Surrogate-model predictions

According to ML-r2SCAN+rVV10, Imma BaAg2(011) on Fm-3m TiN(100) has a work of separation of 0.89 J/m².
At the ML-r2SCAN+rVV10 level, Fm-3m BaF2(110) on Fm-3m NaF(100) shows a work of separation of 0.45 J/m².
At the ML-r2SCAN+rVV10 level, P63/mmc Cd(0001) on P213 PdGa(100) shows a work of separation of 1.65 J/m².
At the ML-r2SCAN+rVV10 level, hexagonal NbSi2(0001)/hexagonal ZrB2(10-11) shows a work of separation of 3.52 J/m².
At the ML-r2SCAN+rVV10 level, C2/m Ta2Te3(20-1) on P-3m1 Ta2C(0001) shows a work of separation of 1.7 J/m².
According to ML-r2SCAN+rVV10, cubic LaPt2(111)/orthorhombic BaGeO3(001) (remark: this method failed a lab check: work of separation) has a work of separation of 1.21 J/m².
According to ML-r2SCAN+rVV10, Fm-3m Pb(111) on Fm-3m Rb2PtCl6(111) (remark: this method failed a lab check: work of separation) has a work of separation of 0.43 J/m².
At the ML-r2SCAN+rVV10 level, hexagonal Ti(0001)/orthorhombic TiGe2(001) shows a work of separation of 4.41 J/m².
At the ML-r2SCAN+rVV10 level, chalcopyrite-type CuPN2(110)/orthorhombic GeSe(100) shows a work of separation of 0.65 J/m².
At the ML-r2SCAN+rVV10 level, TaN(10-11) (P-6m2)/CsCl-type TlCl(100) (remark: this method failed a lab check: work of separation) shows a work of separation of 1.27 J/m².
At the ML-r2SCAN+rVV10 level, cubic MgPd(100)/tetragonal SrHBr(001) (remark: this method failed a lab check: work of separation) shows a work of separation of 0.6 J/m².
According to ML-r2SCAN+rVV10, Pnma GeSe(100) on Pnma CaTiO3(010) has a work of separation of 0.54 J/m².
According to ML-r2SCAN+rVV10, tetragonal TiGa3(101)/B2 TbMg(111) has a work of separation of 2.79 J/m².
At the ML-r2SCAN+rVV10 level, rhombohedral Y2C(10-14)/β-Ta2N(10-10) shows a work of separation of 3.94 J/m².
According to ML-r2SCAN+rVV10, tetragonal Ti2N(210)/chalcopyrite AgGaTe2(103) (remark: this method failed a lab check: work of separation) has a work of separation of 2.47 J/m².
At the ML-r2SCAN+rVV10 level, tetragonal Ti4O5(001)/cubic TiN(100) shows a work of separation of 3.32 J/m².